Machine-learning estimates (not calculations):

When P212121 Ag2SiO3(011) on Pbam Pb3O4(100) is calculated with ML-r2SCAN+rVV10 (remark: this method failed a lab check), the work of separation is 1.09 J/m². When Pnma GeSe(100) on R-3m B(10-11) is calculated with ML-r2SCAN+rVV10 (remark: this method failed a lab check), the work of separation is 2.00 J/m². When AlGaAs₂(001) [zincblende (100)]/TlBiTe₂(10-14) is calculated with ML-r2SCAN+rVV10 (remark: this method failed a lab check), the work of separation is 0.61 J/m². When ε-GaSe(0001)/Ta₃N₅(110) is calculated with ML-r2SCAN+rVV10 (remark: this method failed a lab check), the work of separation is 0.38 J/m². We ran ML-r2SCAN+rVV10 on Pd(111)/CaIn₂P₂(0001) (remark: this method failed a lab check) and found that its work of separation is 3.03 J/m². We ran ML-r2SCAN+rVV10 on Pr₂O₂Te(102)/hexagonal MoTe₂(0001), coincidence cell 2 (remark: this method failed a lab check) and found that its work of separation is 0.42 J/m². We ran ML-r2SCAN+rVV10 on Fd-3m HfW2(111) on Fm-3m LaMg3(110) (remark: this method failed a lab check) and found that its work of separation is 3.71 J/m². We ran ML-r2SCAN+rVV10 on Ti₅Si₃(10-10)/B₄C(010) (remark: this method failed a lab check) and found that its work of separation is 4.79 J/m². We ran ML-r2SCAN+rVV10 on SrSnO₃(010)/PdCoO₂(01-12) (remark: this method failed a lab check) and found that its work of separation is 1.82 J/m². When hexagonal MoS₂(0001)/HfAl₉N(0001) (R-3m) is calculated with ML-r2SCAN+rVV10 (remark: this method failed a lab check), the work of separation is 0.49 J/m². We ran ML-r2SCAN+rVV10 on Ni₃Sn₄(100)/NiGe(001) (remark: this method failed a lab check) and found that its work of separation is 2.70 J/m². We ran ML-r2SCAN+rVV10 on La₂O₂S(01-11)/RbTmO₂(0001), coincidence cell 2 (remark: this method failed a lab check) and found that its work of separation is 0.20 J/m². When Sn(110)/ScB₁₂(111) is calculated with ML-r2SCAN+rVV10 (remark: this method failed a lab check), the work of separation is 2.30 J/m². We ran ML-r2SCAN+rVV10 on AlInN₂(100) [wurtzite (11-20)]/hexagonal BN(0001) (remark: this method failed a lab check) and found that its work of separation is 0.43 J/m². When Cd(0001)/Ti₂O₃(0001) is calculated with ML-r2SCAN+rVV10 (remark: this method failed a lab check), the work of separation is 1.39 J/m². We ran ML-r2SCAN+rVV10 on HfTe₅(010)/Ag₃PO₄(100) (remark: this method failed a lab check) and found that its work of separation is 0.55 J/m².